Calculated results with some random noise added

1. HfO2 (space group Pca2_1), vacancy–F complex (Vac_{Hf}–F_{O}): approximate HSE06 (remark: the host may rearrange around F_O–v_Hf(0); F_O–v_Hf can rearrange into a lower defect; v_Hf(0) can rearrange into a lower defect; the host may rearrange around v_Hf(0); v_Hf can rearrange into a lower defect) binding energy (positive if they attract) (between neutral defects) 4.95 eV